Predictions of a model fitted to DFT for known or invented materials (not simulated directly):

1. Ag<sub>4</sub>Br<sub>6</sub>Sr (R-3c): ML-HSE06 estimated bandgap energy 3.04 eV
2. CdKTe<sub>3</sub>Y (P-4m2): ML-r2SCAN+rVV10 (remark: without LO-TO splitting) highest optical phonon frequency at Γ 178 cm⁻¹